Surrogate-model predictions

| compound | functional | remark | work of separation [J/m²] |
|---|---|---|---|
| Cmcm ScGe2(001) on Pm-3m K3OI(100) | surrogate r²SCAN+rVV10 | this method failed a lab check: work of separation | 1.29 |